Task: estimate the ML-r2SCAN+rVV10 result for amorphous Ge31Se20Te49 (remark: a learned potential made the glass).
Answer: mass density 5.1 g/cm3

Task: estimate the ML-r2SCAN+U result for EuNpO4 in R-3m.
Answer: shear elastic modulus 77 GPa

Task: estimate the ML-r2SCAN+rVV10 result for a (1-10)-oriented surface of (XeF2)(S2O4) in P-1.
Answer: surface energy per unit area 0.2 J/m²

Task: estimate the ML-hybrid DFT (HSE06) result for As incorporated on the S sublattice (AsS) in strontium trisulfide (SrS3) in P-42_1m (remark: further charges may be stable).
Answer: E(0/-) - E_VBM 1.2 eV

Q: What does ML-r2SCAN+rVV10 give for the P4/mmm TiAl(110)/Pnma YAlO3(001) interface (remark: this method failed a lab check)?
A: The work per unit area to separate the interface into two free surfaces is 1.9 J/m².

Q: What does ML-hybrid DFT (HSE06) give for Ge vacancy in Ge3TeO2 in P3m1 (remark: further charges may be stable)?
A: The E(0/-) - E_VBM is 0.0 eV.

Q: What does ML-r2SCAN+rVV10 with HSE06 band edges give for Cu3Au(111) deposited on Nb2O5(100)?
A: The Schottky barrier to the conduction band is 0.3 eV.

Task: estimate the ML-r2SCAN with HSE06 band edges result for a K antisite on the B site (KB) in CsK(BF4)2 in R-3m (remark: further charges may be stable).
Answer: E(0/-) - E_VBM 4.2 eV

Q: What does ML-r2SCAN on a learned potential's paths give for Zr migration by the vacancy mechanism in NaZrVO5 in C2/c (charge: 2, path: the easiest)?
A: The barrier height for migration is 2.0 eV.

Task: estimate the ML-r2SCAN+U result for CuNiMnO4 in Imma.
Answer: formation enthalpy -1.4 eV/atom

Q: What does ML-HSE06+SOC give for MgTe0.0625Se0.9375/AlSb0.5625As0.4375 on a (001) InAs substrate (remark: this method failed a lab check)?
A: The band offset VBM(MgSe0.9375Te0.0625) − VBM(AlAs0.4375Sb0.5625) is -1.7 eV.

Task: estimate the ML-DFT (r2SCAN) result for amorphous Ge0.69Hf0.31O2 (remark: a learned potential made the glass).
Answer: ε(0) 9

Q: What does ML-DFT (r2SCAN) give for ordered Hf0.25Zr0.75 (001) in Pnna?
A: The surface energy per unit area is 1.8 J/m².

Q: What does ML-r2SCAN with HSE06's shift give for amorphous As22Ge23S55 (remark: a learned potential made the glass; this method failed a lab check)?
A: The estimated Tauc gap is 1.9 eV.

Task: estimate the ML-DFT (r2SCAN) result for amorphous Si67Al28Y5 oxynitride with 17% N (remark: a learned potential made the glass).
Answer: form. energy -2.6 eV/atom

Q: What does ML-r2SCAN+rVV10 give for the P-62m Pd2Si(11-21)/Cmcm NiB(111) interface (remark: this method failed a lab check)?
A: The work per unit area to separate the interface into two free surfaces is 3.0 J/m².

Q: What does ML-DFT (r2SCAN) give for Bi12CoTa3O28 in P1?
A: The bulk modulus K is 82 GPa.

Q: What does ML-DFT (r2SCAN) give for Ta9ReNiTe14Pd3 in R-3m?
A: The formation enthalpy is -0.3 eV/atom.

Task: estimate the ML-DFT (LDA) result for Nb3CTe3 (201) in P2_1/m.
Answer: surface energy per unit area 0.6 J/m²

Task: estimate the ML-DFT (r2SCAN) result for MgPd in R-3m.
Answer: resistivity ρ at 300 K 6 micro-ohm cm

Q: What does ML-DFT (r2SCAN) give for LuTi2SiGePt3 in C2/m?
A: The intraband plasma frequency is 2.1 eV.

Q: What does ML-DFT (r2SCAN) give for CuZn3 in P63/mmc?
A: The intraband plasma frequency is 8.7 eV.

Q: What does ML-r2SCAN+rVV10 give for N14H14O4 in P-1?
A: The me* is 8 mₑ.

Q: What does an ML model of a dielectric-dependent hybrid+SOC give for LaLu0.75Al0.25O3/Ba0.5Ca0.5Sn0.75Ti0.25O3 on a (001) SrTiO3 substrate (remark: this method failed a lab check)?
A: The band offset CBM(Ba0.5Ca0.5Sn0.75Ti0.25O3) − CBM(LaAl0.25Lu0.75O3) is -2.3 eV.

Task: estimate the ML-r2SCAN+rVV10 result for Ga(010) deposited on Ti2N(110) (remark: this method failed a lab check).
Answer: reversible work per unit area to separate the interface into two free surfaces 2.9 J/m²

Task: estimate the ML-DFT (r2SCAN) result for the 6H-SiC(000-1)–ErAs interface.
Answer: interfacial energy 2.4 J/m²

Task: estimate the ML-hybrid DFT (HSE06) result for C incorporated on the O sublattice (CO) in Y2Mo4O15 in P2_1/c (remark: further charges may be stable).
Answer: E(+/0) - E_VBM 3.5 eV

Q: What does an ML model of the study of a defect (r2SCAN, against HSE06's band edges) give for interstitial H in AgCuZnSiTe4 in Pc (remark: further charges may be stable)?
A: The defect formation energy at mid-gap under the most favorable growth conditions is 1.5 eV.

Task: estimate the ML-HSE06+SOC result for In0.125Ga0.875As0.625Sb0.375/Al0.625Ga0.375As0.5Sb0.5 on In0.375Al0.625As(001) (remark: this method failed a lab check).
Answer: band offset VBM(In0.125Ga0.875As0.625Sb0.375) − VBM(Al0.625Ga0.375As0.5Sb0.5) 0.2 eV

Task: estimate the ML-r2SCAN+U result for CaCeMnTaO6 in P2_1.
Answer: bulk modulus K 149 GPa

Q: What does ML-DFT (r2SCAN) give for Na2InO2F in Pmmn?
A: The hole eff. mass is 2.0 mₑ.

Task: estimate the ML-DFT (r2SCAN) result for AlPd15Sn4 (111) in P4/mmm.
Answer: surface energy per unit area 1.5 J/m²